Output of a DFT surrogate for real and hypothetical materials.

Formula & Space group & Method & R2SCAN gap with the coupling [eV] \\
\hline
KLi$_2$SbS$_4$ & I$\bar{4}$2m, #121 & ML-r2SCAN+SOC & 2.6 \\
BaAgB$_9$O$_{15}$ & C2/c, #15 & ML-r2SCAN+SOC & 4.2 \\
Sr$_5$CaO$_6$ & C2/m, #12 & ML-r2SCAN+SOC & 3.9 \\
K$_4$Zr$_2$Sc$_4$SiAs$_2$Se$_{19}$ & P1, #1 & ML-r2SCAN+SOC & 1.4 \\
Sr$_2$HfSe$_4$ & Pc, #7 & ML-r2SCAN+SOC & 1.2 \\
CsVO(SO$_4$)$_2$ & P2$_1$2$_1$2$_1$, #19 & ML-r2SCAN+SOC & 1.9 \\
LiTlRuCl$_6$ & P312, #149 & ML-r2SCAN+SOC & 0.4 \\
CaLaAsH$_2$ & Cmcm, #63 & ML-r2SCAN+SOC & 0.5 \\
Si$_5$HF$_4$N & Pnma, #62 & ML-r2SCAN+SOC & 2.4 \\
BaNa6Sr4Ca4Sb6As2 & P-1 & ML-r2SCAN+SOC & 1.3 \\
NaH$_2$PO$_4$ & P2$_1$/c, #14 & ML-r2SCAN+SOC & 6.2 \\
Cs12Ba3Be2I3Br19 & P21 & ML-r2SCAN+SOC & 4.4 \\
MgSiAs$_2$ & I$\bar{4}$2d, #122 & ML-r2SCAN+SOC & 1.4 \\
LaRhOS$_2$ & Pbcm, #57 & ML-r2SCAN+SOC & 0.8 \\
Cs$_3$Nb$_2$Bi$_7$O$_{19}$ & P$\bar{1}$, #2 & ML-r2SCAN+SOC & 1.4 \\
Na$_2$O & Pn$\bar{3}$m, #224 & ML-r2SCAN+SOC & 2.2 \\
RbIF$_6$ & P2$_1$, #4 & ML-r2SCAN+SOC & 4.5 \\
Cs3PdH5 & P4/mbm & ML-r2SCAN+SOC & 2.6 \\
TiSbTeOF$_9$ & P2/c, #13 & ML-r2SCAN+SOC & 3.8 \\
UPb2S4I & C2/m & ML-r2SCAN+SOC & 0.8 \\
AgAlSi2As4 & I-4 & ML-r2SCAN+SOC & 1.1 \\
Fr$_2$SnGeCl$_2$F$_4$ & P2$_1$/m, #11 & ML-r2SCAN+SOC & 3.7 \\
Pb$_3$O$_2$(SO$_4$) & P2$_1$/m, #11 & ML-r2SCAN+SOC & 3.0 \\
Cs2La2HgS5 & Pnma & ML-r2SCAN+SOC & 2.3 \\